Estimates, from a fitted model

For each compound: ML-estimated band gap [eV]; ML-estimated static dielectric constant; ML-estimated characteristic Debye temperature [kelvins]
Ga₀.₉Hg₀.₁Sb₀.₅₉Te₀.₄₁ 0.81 16.1 220
CdS₀.₇₁Se₀.₂₉ 2.16 9.0 210
Sr₃Ti₁.₉₂Ge₀.₀₈O₇ 3.36 86 520
ZnAg₂Si₀.₈Ge₀.₂S₄ 3.01 8.4 260
Ho₀.₃₃LuIn₀.₆₇O₃ 4.21 12.3 390
AsCaS₃ 2.56 11.6 280
K1.9Cu0.1ZnSn2Se6 1.82 9.6 170
TlCeS₃ 1.70 18.4 200